At the ML-r²SCAN+rVV10 with HSE06 band edges level, Pnma YF3(010) on P-3m1 SrMg2N2(10-11) shows a valence offset (film less substrate) of -6.66 eV. According to ML-DFT (r2SCAN), tetragonal GaGeLaPt2 (#107) has a shear modulus of 32.3 GPa.